Rough figures, taken from calculations and perturbed at random

According to approximate HSE06, the F_O-N_O pair in rutile SnO2 has a binding energy of the pair in charge state 0 of 0.47 eV.
At the approximate HSE06 level, a nearest-neighbor pair of yttrium substituting for germanium and silicon in place of one germanium atom in quartz-type GeO2 (remark: Si_Ge–Y_Ge can rearrange into a lower defect; the host may rearrange around Si_Ge–Y_Ge(+1); the host may rearrange around Si_Ge–Y_Ge(+2)) shows a +2/+1 thermodynamic level below the CBM of 5.39 eV.
According to approximate HSE06, substitutional S on the N sublattice next to interstitial N in wurtzite AlN (remark: the host may rearrange around S_N–N_i(-2)) has a 0/-2 charge-state transition energy above the VBM of 4.71 eV.
According to approximate HSE06, the C_O-V_O pair in α-Al2O3 in R-3c has an energy gain upon C_O(0) + v_O(+1) → C_O–v_O(+1) of 1.56 eV.
At the approximate HSE06 level, a complex of Hf at a site normally held by Al and Mg substituting for Al at nearest-neighbour separation in rhombohedral LaAlO3 shows a binding energy (attraction positive) for Hf_Al(+1) + Mg_Al(0) → Hf_Al–Mg_Al(+1) of 0.21 eV.
At the approximate HSE06 level, interstitial O in α-quartz SiO2 shows a thermodynamic 0/-1 level above the valence band of 4.53 eV.
At the approximate HSE06 level, C at a N site beside C in place of one N atom in β-Si3N4 shows a reaction energy gain for C_N(-1) + C_N(-1) → C_N–C_N(-2) of -0.04 eV.
According to approximate HSE06, the Sn_Ge-F_i complex in diamond-cubic Ge has a binding energy (positive if they attract) (between neutral defects) of 0.7 eV.
According to approximate HSE06, Cl on O's site next to a vacancy of Zr in monoclinic ZrO2 in P21/c (remark: Cl_O–v_Zr can rearrange into a lower defect) has a transition level above valence band (-1/-3) of 1.81 eV.
According to approximate HSE06, an empty Ga lattice site and a single Hf atom replacing In on neighbouring sites in crystalline InGaZnO4, with Ga and Zn ordered in rows (remark: the host may rearrange around Hf_In–v_Ga(+1); Hf_In–v_Ga can rearrange into a lower defect) has a ε(+1/-1) above the valence band maximum of 1.19 eV.
At the approximate HSE06 level, the W_Hf-H_i pair in baddeleyite-type HfO2 shows a (+3/+2) level measured from the valence band maximum of 2.69 eV.
At the approximate r2SCAN level, the 0 state of C in interstitial configuration in WS2 in P63/mmc (bulk 2H) shows a migration barrier (within the (0 0 1) plane) of 2.42 eV.
At the approximate HSE06 level, a nearest-neighbor pair of a fluorine atom at an interstitial site and a nitrogen atom occupying an oxygen site in bixbyite In2O3 in Ia-3 (remark: N_O–F_i can rearrange into a lower defect; F_i can rearrange into a lower defect) shows an energy released by the reaction N_O(-1) + F_i(-1) → N_O–F_i(-2) of -0.26 eV.
According to approximate HSE06, a nearest-neighbor pair of a H_i interstitial and a nitrogen atom occupying an oxygen site in hexagonal La2O3 has a binding energy (positive if they attract) (between neutral defects) of 3.69 eV.
At the approximate HSE06 level, Zn substituting for Ga immediately neighbouring the B-on-Ga substitution in wurtzite GaN shows a binding energy (positive if they attract) (B_Ga(0) + Zn_Ga(-1) → B_Ga–Zn_Ga(-1)) of -0.1 eV.
At the approximate HSE06 level, Be in place of one C atom in cubic diamond (C) shows a +1/0 transition level relative to the CBM (downward) of 5.31 eV.
According to approximate HSE06, Be replacing a B atom next to a V_B vacancy in h-BN in P63/mmc (remark: Be_B–v_B(-4) may not be converged; Be_B–v_B can rearrange into a lower defect; v_B(-3) may not be converged; v_B can rearrange into a lower defect) has a charge-conserving binding energy for Be_B(-1) + v_B(-3) → Be_B–v_B(-4) of -1.55 eV.
According to approximate HSE06, the 1NN complex of the Zn_Si substitutional defect with Zn substituting for Si in diamond cubic Si in Fd-3m has a (+1/0) level measured from the valence band maximum of 0.1 eV.
At the approximate HSE06 level, Y at a site normally held by Ti in the first coordination shell of N occupying one O site in anatase TiO2 in I41/amd shows a +1/-2 charge-state transition energy above the VBM of 2.41 eV.
According to approximate HSE06, the H_i defect immediately neighbouring one N atom in place of a host Te atom in zinc-blende ZnTe (remark: the host may rearrange around N_Te–H_i(-2)) has a ε(0/-2) above the valence band maximum of 2.38 eV.
At the approximate HSE06 level, a Sc_Si substitution in 4H-SiC shows an energy of the 0/-1 transition below the conduction band bottom of 2.18 eV.
At the approximate HSE06 level, the Ti_Hf substitutional defect and the V_Si defect side by side in HfSiO4 in I41/amd (remark: the host may rearrange around Ti_Hf–v_Si(-5); Ti_Hf–v_Si(-5) may not be converged; Ti_Hf–v_Si can rearrange into a lower defect; v_Si(-4) may not be converged; v_Si can rearrange into a lower defect) shows a fixed-charge binding energy for Ti_Hf(-1) + v_Si(-4) → Ti_Hf–v_Si(-5) of -0.86 eV.
At the approximate HSE06 level, the 1NN complex of H at an interstitial site with a vacancy left by a missing O atom in wurtzite BeO (remark: the atom fills the vacancy) shows a thermodynamic charge transition level (+1/-1) from the valence band of 6.91 eV.
At the approximate HSE06 level, a Re atom occupying a W site beside O replacing a Se atom in bulk 2H-WSe2 (remark: the donor level of Re_W is probably too deep) shows a binding energy for O_Se(0) + Re_W(+1) → O_Se–Re_W(+1) of -0.31 eV.